Estimates from a network trained on simulations for real and hypothetical materials (not calculations).

Zr(0001)–B-type pentoxide-type Ta2O5(110) interface | ML-r2SCAN+rVV10 with HSE06 band edges | n-SBH 0.63 eV